Predictions of a model fitted to DFT for known or invented materials.

Q: What does ML-r2SCAN with HSE06 band edges give for Sb on Ti's site in Pb5ZrTi4O15 in Cmm2 (in the growth that favours it most) (remark: further charges may be stable)?
A: The formation energy with Fermi level in mid gap is 0.1 eV.